Pm-3m LaZn(100) on Cmce P(010)
functional: ML-r2SCAN+rVV10 with HSE06 band edges
remark: this method failed a lab check
Schottky barrier Φn: 0.22 eV

Chevrel-phase Mo3Te4(01-12)/cubic Rb2Te(111), coincidence cell 2
functional: ML-r2SCAN+rVV10 with HSE06 band edges
remark: this method failed a lab check
Schottky barrier Φn: 2.05 eV

fcc Au(110)/orthorhombic CsS(010)
functional: ML-r2SCAN+rVV10 with HSE06 band edges
remark: this method failed a lab check
Schottky barrier Φn: 1.84 eV

C49 ZrSi2(001)/trigonal Te(10-10), coincidence cell 2
functional: ML-r2SCAN+rVV10 with HSE06 band edges
remark: this method failed a lab check
Schottky barrier Φn: 0.36 eV

hexagonal Nb3S4(10-10)/orthorhombic Sr3GeO(100)
functional: ML-r2SCAN+rVV10 with HSE06 band edges
remark: this method failed a lab check
Schottky barrier Φn: 0.64 eV

α-V3S(100)/cubic BaS(100)
functional: ML-r2SCAN+rVV10 with HSE06 band edges
remark: this method failed a lab check
Schottky barrier Φn: 0.32 eV

cubic TaC(100)/tetragonal MgAs4(100)
functional: ML-r2SCAN+rVV10 with HSE06 band edges
remark: this method failed a lab check
Schottky barrier Φn: 0.84 eV

trigonal Sc2C(0001)/trigonal CaCd2P2(0001)
functional: ML-r2SCAN+rVV10 with HSE06 band edges
remark: this method failed a lab check
Schottky barrier Φn: 0.58 eV

Fm-3m Ag(111) on P-4m2 Si3Ge(112) [diamond structure (110)]
functional: ML-r2SCAN+rVV10 with HSE06 band edges
remark: this method failed a lab check
Schottky barrier Φn: 0.55 eV

cubic LaPd3(100)/cubic InSb(110)
functional: ML-r2SCAN+rVV10 with HSE06 band edges
remark: this method failed a lab check
Schottky barrier Φn: -0.08 eV

hexagonal PdTe(10-10)/cubic GaAs(100), coincidence cell 2
functional: ML-r2SCAN+rVV10 with HSE06 band edges
remark: this method failed a lab check
Schottky barrier Φn: 0.93 eV

hexagonal BaAg5(10-10)/orthorhombic BaB2Se6(001)
functional: ML-r2SCAN+rVV10 with HSE06 band edges
remark: this method failed a lab check
Schottky barrier Φn: 0.92 eV

L12 HfIr3(111)/hexagonal NaO(10-10), coincidence cell 2
functional: ML-r2SCAN+rVV10 with HSE06 band edges
remark: this method failed a lab check
Schottky barrier Φn: 1.54 eV

Pnnm CuSe2(010) on P63mc GaN(11-20)
functional: ML-r2SCAN+rVV10 with HSE06 band edges
remark: this method failed a lab check
Schottky barrier Φn: 1.64 eV

body-centered tetragonal In(110)/hexagonal CdS(0001)A
functional: ML-r2SCAN+rVV10 with HSE06 band edges
remark: this method failed a lab check
Schottky barrier Φn: 0.41 eV

fcc Ag(100)/cubic BeS(110)
functional: ML-r2SCAN+rVV10 with HSE06 band edges
remark: this method failed a lab check
Schottky barrier Φn: 1.40 eV

cubic Nb3Pt(111)/α-BaCu2S2(001), coincidence cell 2
functional: ML-r2SCAN+rVV10 with HSE06 band edges
remark: this method failed a lab check
Schottky barrier Φn: 1.21 eV

L12 HfIr3(100)/α-CdP2(010)
functional: ML-r2SCAN+rVV10 with HSE06 band edges
remark: this method failed a lab check
Schottky barrier Φn: 1.19 eV

cubic ZrC(100)/trigonal SrZn2As2(0001)
functional: ML-r2SCAN+rVV10 with HSE06 band edges
remark: this method failed a lab check
Schottky barrier Φn: 0.89 eV

Pm-3m HoRh(100) on P6/mmm Li3N(10-10)
functional: ML-r2SCAN+rVV10 with HSE06 band edges
remark: this method failed a lab check; 4f levels left out
Schottky barrier Φn: 0.36 eV

P63/mmc NiSb(10-11) on Fm-3m CaS(100)
functional: ML-r2SCAN+rVV10 with HSE06 band edges
remark: this method failed a lab check
Schottky barrier Φn: 1.22 eV

A15 Nb3Te(110)/β-BaCu4S3(011), coincidence cell 2
functional: ML-r2SCAN+rVV10 with HSE06 band edges
remark: this method failed a lab check
Schottky barrier Φn: 0.12 eV

tetragonal NbP(001)/orthorhombic PbCl2(101), coincidence cell 2
functional: ML-r2SCAN+rVV10 with HSE06 band edges
remark: this method failed a lab check
Schottky barrier Φn: 1.25 eV

fcc Pt(111)/tetragonal BaCu2O2(100)
functional: ML-r2SCAN+rVV10 with HSE06 band edges
remark: this method failed a lab check
Schottky barrier Φn: 1.63 eV

tetragonal MnGa(101)/tetragonal Ba2PbO4(001)
functional: ML-r2SCAN+rVV10 with HSE06 band edges
remark: this method failed a lab check
Schottky barrier Φn: -0.12 eV

I4/mmm In(101) on P-3m1 Ag2BaS2(0001)
functional: ML-r2SCAN+rVV10 with HSE06 band edges
remark: this method failed a lab check
Schottky barrier Φn: 0.53 eV

cubic LaPd3(111)/cubic CsCl(110)
functional: ML-r2SCAN+rVV10 with HSE06 band edges
remark: this method failed a lab check
Schottky barrier Φn: 2.04 eV

Pm-3m HfRu(111) on I41/a CaZnF4(112)
functional: ML-r2SCAN+rVV10 with HSE06 band edges
remark: this method failed a lab check
Schottky barrier Φn: 1.46 eV

Pm-3m NiAl(110) on P-4m2 Si3Ge(112) [diamond structure (110)]
functional: ML-r2SCAN+rVV10 with HSE06 band edges
remark: this method failed a lab check
Schottky barrier Φn: 0.31 eV

hexagonal Ru7B3(10-10)/enargite Cu3AsS4(110)
functional: ML-r2SCAN+rVV10 with HSE06 band edges
remark: this method failed a lab check
Schottky barrier Φn: 0.42 eV

tetragonal Nb5Te4(110)/tetragonal K2HgO2(001)
functional: ML-r2SCAN+rVV10 with HSE06 band edges
remark: this method failed a lab check
Schottky barrier Φn: 1.75 eV

Fm-3m Ag(110) on Fm-3m PbS(110)
functional: ML-r2SCAN+rVV10 with HSE06 band edges
remark: this method failed a lab check
Schottky barrier Φn: -0.16 eV